Estimated by a model fitted to DFT

crystal  space group  system  functional  remark  result
rutile TiO2  P42/mnm  Al on Ti's site next to Fe on Ti's site  ML-estimated HSE  shallow levels aren't counted  E_c − ε(-2/-3) 0.23 eV
bixbyite In2O3  Ia-3  Al on In's site next to Cu on In's site  estimated HSE  shallow levels aren't counted  E_c − ε(+1/0) 1.97 eV
wurtzite GaN  P63mc  Al on Ga's site next to interstitial Cl  surrogate HSE  shallow levels aren't counted  E_c − ε(0/-1) 0.67 eV
baddeleyite-type hafnium dioxide  -  complex of substitutional Al on the Hf site and the Hf self-interstitial (Al_Hf–Hf_i)  ML-predicted HSE  shallow levels aren't counted  E_c − ε(+3/+2) 1.89 eV
wurtzite AlN  P63mc  Sc on Al's site next to interstitial Be  estimated HSE  shallow levels aren't counted  E_c − ε(+2/0) 1.85 eV
C-type scandium(III) oxide  -  complex of substitutional W on the Sc site and vanadium at an interstitial site  ML-predicted HSE  shallow levels aren't counted  E_c − ε(+3/+2) 2.75 eV
gallium(III) phosphide  -  complex of substitutional Fe on the Ga site and substitutional Sr on the Ga site (Fe_Ga–Sr_Ga)  estimated HSE  shallow levels aren't counted  E_c − ε(+1/0) 2.18 eV
cubic calcium difluoride  -  complex of substitutional Li on the Ca site and substitutional W on the Ca site (Li_Ca–W_Ca)  estimated HSE  shallow levels aren't counted  E_c − ε(+1/0) 3.71 eV
cubic Y2O3  Ia-3  Ge on Y's site next to Te on O's site  surrogate HSE  shallow levels aren't counted  E_c − ε(+3/+1) 4.23 eV
α-aluminium oxide  -  complex of substitutional F on the O site and Ni at an interstitial site (F_O–Ni_i)  ML-estimated HSE  shallow levels aren't counted  E_c − ε(+3/+2) 5.78 eV
m-zirconium oxide  -  complex of substitutional Mo on the Zr site and substitutional Se on the O site (Mo_Zr–Se_O)  ML-predicted HSE  shallow levels aren't counted  E_c − ε(-2/-3) 0 eV
2H-molybdenum(IV) sulfide  -  complex of substitutional Re on the Mo site and Na at an interstitial site (Re_Mo–Na_i)  ML-estimated HSE  shallow levels aren't counted  E_c − ε(+1/0) 0.06 eV